Estimated by a model fitted to DFT

crystal, system, functional, remark, +4/+3 charge-state transition energy above the VBM [eV]
monoclinic HfO2, "nearest-neighbor pair of an extra, interstitial N atom and a Li_i interstitial", ML-HSE06, shallow levels aren't counted, 0.96